Estimated by a model fitted to DFT

We ran ML-HSE06 on interstitial Cl next to interstitial O in Si2N2O in Cmc21 and found that its pairing energy (energy released on pairing) for (Clᵢ–Oᵢ) (q = -3) formed from Clᵢ (q = -1) + Oᵢ (q = -2) is -0.31 eV. When vacancy-assisted diffusion of substitutional La on B sites in zinc blende BAs in F4̄3m, no. 216 (1- charge state) is calculated with surrogate r2SCAN, the migration barrier is 3.93 eV. When P on Ge's site next to S on Ge's site in diamond-cubic Ge in Fd-3m is calculated with ML-predicted HSE06, the pairing energy (energy released on pairing) for neutral pair from neutral constituents is 0.92 eV. When B on Ga's site next to F on O's site in beta-Ga2O3 in C2/m is calculated with ML-HSE06, the pairing energy (energy released on pairing) for EF = Ev + Eg/2 is 0.49 eV. We ran ML-estimated HSE06 on the Cl interstitial paired with the vanadium interstitial in A-type La₂O₃ (remark: shallow levels aren't counted) and found that its (+/0) thermodynamic transition level above the valence band edge is 3.47 eV. We ran surrogate r2SCAN on vacancy-assisted diffusion of substitutional Mn on W sites in bcc W in Im3̄m, no. 229 and found that its migration barrier is 1.96 eV. When Mo diffusing interstitially in tetragonal ZrO₂ in P4₂/nmc, no. 137 (2+ charge state) is calculated with ML-r2SCAN, the migration barrier is 2.2 eV. We ran ML-r2SCAN on vacancy-assisted diffusion of substitutional Sn on C sites in rock salt TaC in Fm3̄m, no. 225 and found that its migration barrier is 4.29 eV. We ran surrogate HSE06 on a C–Cu defect pair (C_{As}–Cu_{In}) in CuAu-I ordered InGaAs₂ (chemically ordered alloy) and found that its pairing energy (energy released on pairing) for EF = Ev + Eg/2 is -0.53 eV. We ran ML-estimated HSE06 on a Mg–O defect pair (Mg_{Hf}–Oᵢ) in monoclinic HfO₂ and found that its pairing energy (energy released on pairing) for (Mg_{Hf}–Oᵢ) (q = 0) formed from Mg_{Hf} (q = 0) + Oᵢ (q = 0) is 1.41 eV. We ran estimated HSE06 on a Ca–Sr defect pair (Ca_{Al}–Sr_{Al}) in α-Al₂O₃ in R3̄c, no. 167 (remark: shallow levels aren't counted) and found that its (0/-) thermodynamic transition level above the valence band edge is 1.39 eV. We ran ML-estimated HSE06 on a Sr–K defect pair (Sr_{Si}–Kᵢ) in alpha-quartz SiO₂ in P3₂21, no. 154 and found that its pairing energy (energy released on pairing) for (Sr_{Si}–Kᵢ) (q = 0) formed from Sr_{Si} (q = -1) + Kᵢ (q = +1) is 1.99 eV. We ran estimated HSE06 on a C–F defect pair (C_{F}–Fᵢ) in α-CaF₂ and found that its pairing energy (energy released on pairing) for EF = Ev + Eg/2 is 2.64 eV. We ran ML-HSE06 on a C–Si defect pair (C_{Hf}–Si_{O}) in HfZrO₄ in Pc, no. 7 (chemically ordered alloy) (remark: shallow levels aren't counted) and found that its (6+/4+) thermodynamic transition level above the valence band edge is 2.01 eV. When Sr on Sn's site next to interstitial Cu in rutile SnO2 in P42/mnm is calculated with ML-estimated HSE06, the pairing energy (energy released on pairing) for p-type limit, EF = Ev is 0.59 eV. We ran surrogate HSE06 on a B–Zn defect pair (B_{Ga}–Zn_{Ga}) in InGaZnO₄ in P2/m, no. 10 (chemically ordered alloy) (remark: shallow levels aren't counted) and found that its (0/-) thermodynamic transition level above the valence band edge is 0.84 eV. When the Co interstitial paired with the vanadium interstitial in diamond cubic Si is calculated with surrogate HSE06, the pairing energy (energy released on pairing) for neutral pair from neutral constituents is 0.93 eV. When an As–C defect pair (As_{O}–C_{Hf}) in hafnon (HfSiO₄) is calculated with ML-predicted HSE06 (remark: shallow levels aren't counted), the (-/3-) thermodynamic transition level above the valence band edge is 5.28 eV. When a Sn–N defect pair (Sn_{C}–Nᵢ) in diamond (C) is calculated with ML-predicted HSE06, the pairing energy (energy released on pairing) for (Sn_{C}–Nᵢ) (q = -1) formed from Sn_{C} (q = 0) + Nᵢ (q = -1) is 0.69 eV. We ran estimated HSE06 on a vacancy–Li defect pair (V_{Al}–Liᵢ) in wurtzite AlN in P6₃mc, no. 186 and found that its pairing energy (energy released on pairing) for (V_{Al}–Liᵢ) (q = 0) formed from V_{Al} (q = -1) + Liᵢ (q = +1) is 2.45 eV. When S on O's site next to interstitial Fe in wurtzite ZnO in P63mc is calculated with ML-estimated HSE06, the pairing energy (energy released on pairing) for EF = Ev + Eg/2 is 0.15 eV. When a Sc–Fe defect pair (Sc_{B}–Feᵢ) in hexagonal BN is calculated with surrogate HSE06 (remark: shallow levels aren't counted), the (2+/+) thermodynamic transition level above the valence band edge is 0.96 eV. When W diffusing interstitially in bulk 2H-MoS₂ in P6₃/mmc, no. 194 (2+ charge state) is calculated with estimated HSE06, the migration barrier is 1.32 eV. When a La–N defect pair (La_{Al}–N_{As}) in zinc blende AlAs in F4̄3m, no. 216 is calculated with surrogate HSE06, the pairing energy (energy released on pairing) for n-type limit, EF = Ec is 0.75 eV.